Surrogate-model predictions

estimated r²SCAN+rVV10 predicts that rhombohedral RbNdSe2(10-14) covered by fcc Pt(111) (remark: this method failed a lab check: work of separation) has a work of separation (WoS) of 1.43 J/m^2. estimated r²SCAN+rVV10 predicts that tetragonal PbTiO3(100) covered by monoclinic NdS2(100) has a work of separation (WoS) of 1.4 J/m^2. estimated r²SCAN+rVV10 predicts that Fd-3m NdMg2(110) on I4/mcm CoSn2(101) has a work of separation (WoS) of 2.21 J/m^2. estimated r²SCAN+rVV10 predicts that orthorhombic TaNi3(010) covered by bcc Mo(110) has a work of separation (WoS) of 5.08 J/m^2.